Estimates, from a fitted model

# ML-estimated band gap energy [electronvolts]; ML-estimated volume per atom [Å³]; ML-estimated enthalpy of formation from the elements [eV/atom]
Cd0.926In0.0066Al0.0594Te1.008: 1.6 33 -0.50
In2SiTe: 1.0 31 -0.19
Na2ZnSe1.3Te0.7: 2.6 26 -1.02
TlZnPS4: 2.8 24 -0.60
La2CrNiO6: 0.8 11.7 -2.89
Cs7Al5W3S20: 2.5 29 -1.25
In5Au2Se5Br3: 1.8 28 -0.59
Ga1.2In0.8O3: 3.6 11.3 -2.13